Machine-learning estimates, not calculations

| Formula | Space group | Case | Functional | Result |
|---|---|---|---|---|
| HfSiO4 | I41/amd | Zn on Hf's site next to a vacancy of Si | ML-estimated HSE06 hybrid DFT | association energy (Zn(Hf)[+1] + V(Si)[0] ⇌ (Zn(Hf)-V(Si))[+1], positive means attraction) 1.35 eV |
| ferroelectric orthorhombic HfO₂ | - | (As(O)–Ti(Hf)) defect complex | ML-HSE06 hybrid DFT | association energy (As(O)[+1] + Ti(Hf)[0] ⇌ (As(O)-Ti(Hf))[+1], positive means attraction) 1.05 eV |